Estimates, from a fitted model

# ML-estimated c lattice parameter [ångströms]; ML-estimated Debye temperature [K]
MoOsRe intermetallic (P6_3/mmc, #194) = 5.81 410
Cd3AsSe0.5S3.5Br (P6_3mc, #186) = 9.55 200
Sr3SmIMn3O13 (R3m, #160) = 17.52 420
BiCdAsO (P4/nmm, #129) = 12.98 160
NaCaBe2Au2O6F (P-31c, #163) = 9.85 340
potassium titanium fluoride (K3TiF7) (P4/mbm, #127) = 6.88 300
Zr6I12O (R-3, #148) = 14.14 150
terbium palladium nitride (TbPdN) (P-62m, #189) = 4.987 310